Approximate values from a learned model for materials that may not exist:

ML-HSE06+D3 run on C₈H₂₀N₂₂O₆ (P1̄) finished: enthalpy of formation = -0.08 eV atom⁻¹
ML-r²SCAN+D3 run on melt-quenched amorphous GaGeSbSe (atomic ratio Ga:Ge:Sb:Se = 9:21:17:53) (remark: a learned potential made the glass) finished: energy of formation (E_form) = -0.22 eV atom⁻¹
ML-r²SCAN+rVV10 run on K₂TcI₄Br₂ (C2/m) finished: electron effective mass = 3.1 m₀
ML-r2SCAN meta-GGA run on LaCuCd₂(100) slab (Cmcm) finished: WF = 3.56 eV